ML estimates (not calculations)

the In₀.₂₅Al₀.₁₈₇₅Ga₀.₅₆₂₅As/GaP interface, strained to GaAs (110) was studied in ML-HSE06 + SOC (remark: this method failed a lab check), where its electron barrier from the first layer into the second equals 0.10 eV. Within ML-DFT (r2SCAN), the (0001) surface of MgSiTeO₆ in P312, no. 149 is found to have an ionization energy of 6.59 eV. Within ML-DFT (r2SCAN), a neutral vacancy on the C sublattice in Ti₂Rh₂AgAlC₂ in P6̄m2, no. 187 (C-rich) is found to have a defect formation energy of 1.13 eV. O at the Te position in Hg₂BeTe₃ in Cmc2₁, no. 36 was studied in ML-hybrid DFT (HSE06) (remark: further charges may be stable), where its transition level above valence band (0/-1) equals 0.87 eV.